1. Nb2AlC (0001) [P63/mmc]/MnTiO3 (0001) [R-3] Schottky contact: ML-r²SCAN+rVV10 with HSE06 band edges (remark: this method failed a lab check) electron barrier 0.57 eV
2. Ni3Se2 (01-12) [R32]/BaAu2P4 (011) [Fddd] Schottky contact: ML-r²SCAN+rVV10 with HSE06 band edges (remark: this method failed a lab check) electron barrier 0.55 eV
3. WTe2 (001) [Pmn21]/AlInSb2 (112) [P-4m2] [zincblende (110)] Schottky contact: ML-r²SCAN+rVV10 with HSE06 band edges (remark: this method failed a lab check) electron barrier 0.68 eV
4. HoMg (110) [Pm-3m]/GaP (110) [F-43m] Schottky contact: ML-r²SCAN+rVV10 with HSE06 band edges (remark: this method failed a lab check; 4f levels left out) electron barrier 1.02 eV
5. FeAl3Si2 (001) [Pbcn]/InPS4 (100) [I-4] Schottky contact: ML-r²SCAN+rVV10 with HSE06 band edges (remark: this method failed a lab check) electron barrier 1.62 eV
6. HoMg (100) [Pm-3m]/SrZrO3 (110) [Pm-3m] Schottky contact: ML-r²SCAN+rVV10 with HSE06 band edges (remark: this method failed a lab check; 4f levels left out) electron barrier 0.33 eV
7. Al (100) [Fm-3m]/CuInTe2 (110) [I-42d] Schottky contact, lattice match 2: ML-r²SCAN+rVV10 with HSE06 band edges (remark: this method failed a lab check) electron barrier 0.25 eV
8. Cmcm BaPd(010) on Amm2 KNbO3(100), fit 2: ML-r²SCAN+rVV10 with HSE06 band edges (remark: this method failed a lab check) electron barrier -0.04 eV